Neural-network predictions for materials that may not exist:

Calculations on single-layer MoSSe (S side down) contacted by Fe (110) with ML-r²SCAN+rVV10 with HSE06 band edges (remark: this method failed a lab check) yield a Schottky barrier to the conduction band of 0.63 eV.
Calculations on La-doped Al at 900 K with ML-r2SCAN yield an intergranular segregation free energy of -1.78 eV.
Calculations on RbCuTiO$_{3}$ (space group Pnma, orthorhombic) with ML-HSE06 yield a formation energy from the elements of -2.14 eV atom⁻¹.
With ML-r2SCAN, we obtain for BeNb in contact with a-HfO$_{2}$ (remark: a learned potential made the glass) a rigid work of separation of 3.14 J/m^2.
With ML-r²SCAN+rVV10, we obtain for Fr2PuI6 (space group R-3m) an effective mass of a hole (m*$_{h}$) of 1.75 m_e.
With ML-r²SCAN+rVV10 with HSE06 band edges, we obtain for monolayer WSSe (S side down) on In(001) (remark: this method failed a lab check) a Schottky barrier to the conduction band of 0.36 eV.
Calculations on Th (space group Pnma, orthorhombic) with ML-PBEsol yield an estimated band-gap energy of 0.00 eV.
With ML-r2SCAN, we obtain for the Au$_{2}$Pb/AlGaN$_{2}$ (0001) interface an interfacial energy γ of 1.11 J/m^2.
Calculations on the InAs$_{0.5625}$P$_{0.4375}$–In$_{0.875}$Ga$_{0.125}$P heterointerface on InAs$_{0.0625}$P$_{0.9375}$(110) with ML-HSE06+SOC (remark: this method failed a lab check) yield an electron barrier from InAs$_{0.5625}$P$_{0.4375}$ into In$_{0.875}$Ga$_{0.125}$P of 0.16 eV.
With ML-r2SCAN, we obtain for BaZnAsF (space group P4/nmm) an estimated band-gap energy of 0.60 eV.
Calculations on single-layer phosphorene contacted by VS$_{2}$ with ML-r²SCAN+rVV10 yield an unrelaxed W$_{sep}$ of 0.33 J/m^2.
Calculations on Ba$_{4}$MgHf$_{3}$O$_{11}$ (space group Pmmm, orthorhombic) with ML-r2SCAN yield a Tr(κ$_{L}$)/3 of the isotopically pure material at 300 K (BTE, r2SCAN functional) of 4.6 W/m·K.